# ML estimates for materials that may not exist (not first-principles results)

Compound & Space group & Method & Result \\
\hline
Pu₃RbFr₂Ge₂SeF₆ & P3̄m1 & ML-r2SCAN+rVV10 & spin polarisation of current 76 % \\
Pm-3m Ni3Ge(110) on Ia-3 Sc2Te3(110) & - & ML-r2SCAN+rVV10 & shortest distance across 2.43 Å \\